# Neural-network predictions for materials that may not exist (not calculations)

orthorhombic TaGa2(001) surface in No. 62 by ML-RPBE → DFT-RPBE adsorption energy E_ads of N -0.73 eV
tetragonal La2Sb(001) surface in No. 139 by ML-BEEF-vdW, on RPBE's structures → H adsorption energy (BEEF-vdW) -0.27 eV
monoclinic Zr5O2P5(101) surface in No. 12 by ML-r²SCAN → H adsorption energy (r2SCAN) -0.61 eV
Ti5H4S2 in I4/mmm, (211) surface by ML-RPBE → DFT-RPBE adsorption energy E_ads of N -1.91 eV
monoclinic dicalcium silicate(210) surface in No. 5 by ML-r²SCAN → O adsorption energy (r2SCAN) 1.72 eV
MnPd7 in I4/mmm, (112) surface by ML-r²SCAN → adsorption energy of CO calculated with the r²SCAN functional -2.10 eV
triclinic trinickel tetrasulfide(01-1) surface in No. 2 by ML-RPBE → DFT-RPBE adsorption energy E_ads of H -0.07 eV
orthorhombic InNbB2O6(120) surface in No. 31 by an ML model of the study of adsorption in HSE06 (starting from r2SCAN's structures) → ΔE_ads(OH) at the HSE06 level 1.02 eV
monoclinic V2Fe2Bi6Ru3Pt(010) surface in No. 14 by ML-RPBE → ΔE_ads(OOH) at the RPBE level 3.75 eV
hexagonal Tb2MoRu3(10-10) surface in No. 194 by ML-r²SCAN → H adsorption energy (r2SCAN) -1.01 eV
Nd2Ni2Ga in Immm, (010) surface by ML-RPBE → DFT-RPBE adsorption energy E_ads of N -0.87 eV
trigonal rhodium ditelluride(0001) surface in No. 164 by an ML model of the study of adsorption in HSE06 (starting from r2SCAN+rVV10's structures) → ΔE_ads(CO) at the HSE06 level -0.26 eV
rhombohedral Zn5N3(10-11) surface in No. 166 by ML-r²SCAN → H adsorption energy (r2SCAN) -0.98 eV
trigonal LiBa2Sn6(10-11) surface in No. 164 by ML-RPBE → DFT-RPBE adsorption energy E_ads of C 4.10 eV
tetragonal Fe3ReMg4(001) surface in No. 123 by ML-RPBE → DFT-RPBE adsorption energy E_ads of H -0.22 eV
Fe3Pd in P63/mmc, (11-20) surface by ML-r²SCAN → adsorption energy of NH3 calculated with the r²SCAN functional -0.84 eV
monoclinic BaPtSi4(001) surface in No. 12 by an ML model of the study of adsorption in HSE06+D4 (starting from r2SCAN's structures) → HSE06-D4 adsorption energy of CO -0.95 eV
trigonal FeHfTe2(10-13) surface in No. 156 by ML-RPBE → DFT-RPBE adsorption energy E_ads of S -0.90 eV
triclinic GeAs2O7(01-2) surface in No. 1 by an ML model of the study of adsorption in HSE06 (starting from r2SCAN's structures) → F adsorption energy (HSE06) 1.68 eV
cubic Y5Al5VCr2Ag2Sn(111) surface in No. 216 by ML-RPBE → DFT-RPBE adsorption energy E_ads of S -3.11 eV
rhombohedral ordered Ba0.75Sr0.25Pt2(0001) surface in No. 160 by an ML model of the study of adsorption in HSE06+D4 (starting from r2SCAN's structures) → HSE06+D4 adsorption energy of hydrogen -1.26 eV
orthorhombic Sc4V3WGe16(311) surface in No. 16 by ML-RPBE → DFT-RPBE adsorption energy E_ads of H -0.15 eV
tetragonal barium metatantalate(110) surface in No. 136 by ML-r²SCAN → O adsorption energy (r2SCAN) 2.45 eV
hexagonal BaNiP(10-12) surface in No. 194 by ML-RPBE → DFT-RPBE adsorption energy E_ads of H -0.35 eV
cubic Ir17O15(100) surface in No. 221 by ML-r²SCAN → H adsorption energy (r2SCAN) -0.93 eV
tetragonal NiCu3Zn4(104) surface in No. 123 by ML-RPBE → ΔE_ads(CO) at the RPBE level -1.03 eV
PbZrF6 in P-31c, (0001) surface by an ML model of the study of adsorption in HSE06+D4 (starting from r2SCAN+rVV10's structures) → HSE06+D4 adsorption energy of hydrogen 1.73 eV
Y4RhAl in F-43m, (110) surface by ML-r²SCAN → adsorption energy of CO calculated with the r²SCAN functional -2.84 eV
rhombohedral RbW6Se8(10-11) surface in No. 148 by ML-RPBE → DFT-RPBE adsorption energy E_ads of C 3.22 eV
rhombohedral Nb3Sn2C2(10-17) surface in No. 166 by an ML model of the study of adsorption in HSE06 (starting from r2SCAN's structures) → H adsorption energy (HSE06) -0.36 eV
tetragonal CaSc4Ag5(001) surface in No. 123 by an ML model of the study of adsorption in HSE06 (starting from r2SCAN's structures) → F adsorption energy (HSE06) -2.83 eV
tetragonal ScVN2(110) surface in No. 123 by ML-r²SCAN → O adsorption energy (r2SCAN) -0.52 eV